Estimated by a model fitted to DFT

When Ti₃B₄ (001) covered by LaPd₃ (111) is calculated with ML-r2SCAN+rVV10, the work of separation per unit area is 2.6 J m-2.